Properties predicted by machine learning for possibly hypothetical materials (not simulated directly):

## Ta2C(0001) [P-3m1]/ZrO2(001) [P42/nmc] junction
ML-r2SCAN+rVV10 results
remark: this method failed a lab check
work of separation per unit area: 2.7 J/m2

## NiSi2(110) [Fm-3m]/Mo3Te4(10-11) [R-3] junction
ML-r2SCAN+rVV10 results
remark: this method failed a lab check
work of separation per unit area: 0.9 J/m2

## NdMg2(111) [Fd-3m]/BaTe(100) [Fm-3m] junction
ML-r2SCAN+rVV10 results
remark: this method failed a lab check
work of separation per unit area: 0.7 J/m2

## InTe(110) [Fm-3m]/Zn3Mo2O9(001) [P21/m] junction
ML-r2SCAN+rVV10 results
remark: this method failed a lab check
work of separation per unit area: 0.5 J/m2

## PbO(100) [Pbcm]/LaP(100) [Fm-3m] junction
ML-r2SCAN+rVV10 results
remark: this method failed a lab check
work of separation per unit area: 0.4 J/m2

## W(110) [Pm-3n]/Sr2SnS4(100) [Ama2] junction
ML-r2SCAN+rVV10 results
remark: this method failed a lab check
work of separation per unit area: 2.6 J/m2

## P(010) [Cmce]/SrPd2(111) [Fd-3m] junction, fit 4
ML-r2SCAN+rVV10 results
remark: this method failed a lab check
work of separation per unit area: 1.5 J/m2

## Ta2C(0001) [P-3m1]/SnO2(100) [P42/mnm] junction
ML-r2SCAN+rVV10 results
remark: this method failed a lab check
work of separation per unit area: 4.7 J/m2